Estimates, from a fitted model

Columns: ML-estimated formation enthalpy [eV per atom]; ML-estimated total thermal conductivity [W/m·K]
Ni2C = 0.07 27
TlBr$_3$ [C2/m] = -0.58 0.46
Cu$_2$SO$_3$ [P2$_1$/c] = -0.9 2.0
Li$_4$CoS$_3$O$_{12}$ = -1.9 2.5
Sr2TlRu2F13 = -2.7 0.9
Ta$_3$SnO$_6$ = -2.5 5.9
Br$_2$C$_4$SeN$_2$O$_4$ = -0.26 1.9
V$_3$Be$_4$ = -0.18 34
InCl$_3$ = -1.4 1.7
Rb$_2$NiBr$_4$ = -1.4 0.77
CeAgCl$_3$F$_{14}$ = -1.6 0.8
AlPd3 = -0.67 44
CdMo$_2$W$_3$O$_{16}$ = -2.0 2.0
Mn$_2$O = -1.2 10
Te$_5$Ge$_4$ = -0.13 6.0
Cu$_{10}$Ti$_7$ = -0.09 25
In4SiS4 = -0.58 0.76
K4SnP2O9 = -2.5 1.6
Sr4.98Y0.02Si3 = -0.46 1.2
Ag$_{0.03}$Cu$_{1.77}$Se [Fm$\bar{3}$m] = -0.19 2.0
Cs$_2$KNdCl$_6$ = -2.5 0.71
ZrOs$_7$ = -0.17 41
ZnH2 = 0.04 5.0
Li$_7$N = -0.17 44